Estimates, from a fitted model

What's the ML-estimated volume per atom of HgH4C3SBrN3? It's 14.36 Å³.
What's the ML-estimated volume per atom of Na<sub>5</sub>Ag<sub>2</sub>C<sub>10</sub>N<sub>3</sub>O<sub>4</sub>? It's 16.19 Å³.
What's the ML-estimated volume per atom of TeCdS4? It's 24.0 Å³.
What's the ML-estimated volume per atom of O<sub>28</sub>H<sub>16</sub>F<sub>6</sub>PS<sub>4</sub>? It's 11.31 Å³.
What's the ML-estimated volume per atom of KSb<sub>2</sub>HO<sub>6</sub>? It's 12.94 Å³.
What's the ML-estimated volume per atom of Ce<sub>5</sub>Ga<sub>4</sub>Pt<sub>5</sub> intermetallic? It's 20.9 Å³.
What's the ML-estimated volume per atom of Cd<sub>3</sub>Bi<sub>2</sub>(SCl<sub>4</sub>)<sub>2</sub>? It's 24.5 Å³.